Values estimated by a neural network.

We ran ML-r2SCAN+U on Ti4Gd2O11 in C2/c (remark: without LO-TO splitting) and found that its maximum zone-center phonon frequency (no LO-TO splitting) is 828 1/cm. When dilute-limit Rh incorporation in Au is calculated with ML-r2SCAN, the enthalpy of solution from the pure element is 0.5 eV. We ran ML-r2SCAN on CuNb2Ge4 in Cm (remark: without LO-TO splitting) and found that its maximum zone-center phonon frequency (no LO-TO splitting) is 273 1/cm. When the interface of PbZr0.25Sn0.75O3 with Sr0.5Pb0.5SnO3 grown on LaScO3(001) is calculated with an ML model of a dielectric-dependent hybrid + spin-orbit coupling (remark: this method failed a lab check), the Ec(Sr0.5Pb0.5SnO3) - Ec(PbZr0.25Sn0.75O3) is -0.3 eV.